bismuth chromium sulfide (Bi2CrS4) [P21/m] by ML-r2SCAN+rVV10 → enthalpy of formation -0.54 eV atom⁻¹